Surrogate-model predictions

[estimated r²SCAN+rVV10] thorium mononitride (100) (Fm-3m)/lutetium pyrosilicate (110) (C2/m) interface (remark: this method failed a lab check: work of separation): ideal work of separation (W_sep) = 1.28 J m⁻²
[estimated r²SCAN+rVV10] CuMnAs (001) (P4/nmm)/ruthenium (10-11) (P63/mmc) interface: ideal work of separation (W_sep) = 4.35 J m⁻²
[estimated r²SCAN+rVV10] lead telluride (110) (Fm-3m)/copper gallium sulfide (110) (I-42d) interface: ideal work of separation (W_sep) = 0.46 J m⁻²
[estimated r²SCAN+rVV10] ErNiSb (110) (F-43m)/YNiBi (110) (F-43m) interface: ideal work of separation (W_sep) = 2.8 J m⁻²
[estimated r²SCAN+rVV10] MnPd (001) (P4/mmm)/zinc diselenide (100) (Pa-3) interface (remark: this method failed a lab check: work of separation): ideal work of separation (W_sep) = 2.35 J m⁻²
[estimated r²SCAN+rVV10] titanium trialuminide (001) (I4/mmm)/lead (110) (Fm-3m) interface: ideal work of separation (W_sep) = 1.74 J m⁻²
[estimated r²SCAN+rVV10] platinum ditelluride (0001) (P-3m1)/Nb2AlC (0001) (P63/mmc) interface: ideal work of separation (W_sep) = 2.42 J m⁻²
[estimated r²SCAN+rVV10] scandium monotelluride (10-10) (P63/mmc)/lanthanum oxide (0001) (P-3m1) interface (remark: this method failed a lab check: work of separation): ideal work of separation (W_sep) = 0.69 J m⁻²
[estimated r²SCAN+rVV10] Nb2AlC (0001) (P63/mmc)/VIr3 (100) (Pm-3m) interface: ideal work of separation (W_sep) = 6.5 J m⁻²
[estimated r²SCAN+rVV10] Im-3m Fe(100) on C2/m TiO(201): ideal work of separation (W_sep) = 3.38 J m⁻²
[estimated r²SCAN+rVV10] iron rhodium (100) (Pm-3m)/KNdTe2 (0001) (R-3m) interface (remark: this method failed a lab check: work of separation): ideal work of separation (W_sep) = 0.56 J m⁻²
[estimated r²SCAN+rVV10] cadmium sulfide (0001)B (P63mc)/SrMg2Sb2 (0001) (P-3m1) interface: ideal work of separation (W_sep) = 1.04 J m⁻²